Estimated by a model fitted to DFT

We ran ML-predicted HSE06 on Ga on C's site next to a vacancy of C in diamond and found that its defect-pair binding energy for Ga_C(-1) + v_C(-1) → Ga_C–v_C(-2) is 5.99 eV.

We ran ML-HSE06 on substitutional O on the N site and Lu on the B sublattice on neighbouring sites in bulk hexagonal BN and found that its binding energy (positive if they attract) (Lu_B(0) + O_N(+1) → Lu_B–O_N(+1)) is 1.92 eV.

When a complex of arsenic in place of one antimony atom and an Y_Ga substitution in zinc-blende GaSb is calculated with ML-estimated HSE06, the complex binding energy with E_F at the conduction band's bottom is 0.27 eV.

When the Te_O substitutional defect and one B atom in place of a host Hf atom on neighbouring sites in hafnon, HfSiO4 is calculated with ML-estimated HSE06, the binding energy associated with B_Hf(-2) + Te_O(0) → B_Hf–Te_O(-2) is 2.18 eV.

When a cadmium atom occupying an aluminum site paired with an extra, interstitial iron atom in rhombohedral LaAlO3 (space group R-3c) is calculated with ML-estimated HSE06, the binding energy (positive if they attract) (Cd_Al(0) + Fe_i(+4) → Cd_Al–Fe_i(+4)) is 0.46 eV.

We ran ML-predicted HSE06 on a nearest-neighbor pair of an O_i interstitial and beryllium at a silicon site in β-Si3N4 and found that its binding energy (attraction positive) for Be_Si(0) + O_i(0) → Be_Si–O_i(0) is 1.7 eV.

We ran ML-estimated HSE06 on a complex of a Cu_La substitution and a V_La vacancy in hexagonal La2O3 and found that its pair binding energy (Cu_La(-1) + v_La(-3) → Cu_La–v_La(-4)) is 0.16 eV.

We ran ML-estimated DFT-HSE06 on Mg incorporated on the Ga sublattice adjacent to interstitial vanadium in beta-gallium oxide and found that its E_b for (Mg_Ga–vanadium_i)^2+ formed from Mg_Ga^1- + vanadium_i^3+ (energy cost of separating the pair) is 1.59 eV.

When interstitial K and Y on the Al sublattice on neighbouring sites in wurtzite AlN is calculated with ML-HSE06, the binding energy (attraction positive) for Y_Al(0) + K_i(+1) → Y_Al–K_i(+1) is 0.17 eV.

We ran estimated HSE06 on the 1NN complex of Fe at an interstitial site with substitutional Te on the Si site in diamond cubic Si and found that its binding energy of the 0 complex is 0.43 eV.

We ran ML-HSE06 on Y on Al's site next to interstitial Mn in alpha-Al2O3 (space group R-3c) and found that its energy gain upon Y_Al(0) + Mn_i(+2) → Y_Al–Mn_i(+2) is 0.21 eV.

We ran ML-predicted HSE06 on the first-neighbour pair formed by substitutional N on the S site and an extra Mn atom between lattice sites in zinc-blende ZnS (space group F-43m) and found that its binding energy with the Fermi level at mid-gap is 1.21 eV.

We ran estimated HSE06 on a single Zn atom replacing Ga adjacent to substitutional Ca on the Ga site in zinc-blende GaP and found that its energy lowering upon pairing, Ca_Ga(-1) + Zn_Ga(-1) + h⁺ → Ca_Ga–Zn_Ga(-1) is 0.02 eV.

When a nearest-neighbor pair of a Si_O substitution and Ca at a Sn site in rutile SnO2 (space group P42/mnm) is calculated with ML-predicted HSE06, the binding energy with pair and constituents neutral is 5.06 eV.

We ran ML-HSE06 on the Se_Si-Li_i pair in 3C-SiC and found that its energy lowering upon pairing, Se_Si(+1) + Li_i(+1) + e⁻ → Se_Si–Li_i(+1) is 0.15 eV.

When a defect pair of vanadium in an interstitial position and a Mg-on-Ga substitution in wurtzite GaN (space group P6₃mc) is calculated with ML-DFT-HSE06, the binding energy (positive if they attract) (between neutral defects) is 3.69 eV.

When N at an As site next to a Cr_i interstitial in zinc-blende GaAs is calculated with estimated HSE06, the binding energy of the neutral pair is 0.44 eV.

When zinc substituting for zirconium paired with a vacant zirconium site in monoclinic ZrO2 is calculated with estimated HSE06, the binding energy of the complex formed via Zn_Zr(0) + v_Zr(0) → Zn_Zr–v_Zr(0) is 1.23 eV.

When the Sc_Hf-Fe_i complex in monoclinic HfO2 is calculated with surrogate HSE06, the pair binding energy at total charge -2 is 0.06 eV.

When the V_Zr-Na_i complex in HfZrO4 (space group Pc) (an ordered alloy) is calculated with estimated HSE06, the equilibrium binding energy at mid-gap is 2.71 eV.

When a complex of indium at a tin site and zirconium on the tin site in alpha-SnO is calculated with ML-predicted HSE06, the fixed-charge binding energy (q = -1) is 0.02 eV.

When substitutional Ag on the Si sublattice next to C substituting for O in low quartz (SiO2) is calculated with ML-HSE06, the complex binding energy for total charge +1 is 7.93 eV.

When a nearest-neighbor pair of a Cu atom occupying a B site and As substituting for B in cubic BAs (space group F-43m) is calculated with surrogate HSE06, the binding energy in the neutral charge state is 2.31 eV.

When the Mo_Ge-V_O complex in argutite (GeO2) is calculated with estimated HSE06, the pair binding energy (Mo_Ge(+2) + v_O(+2) → Mo_Ge–v_O(+4)) is -1.51 eV.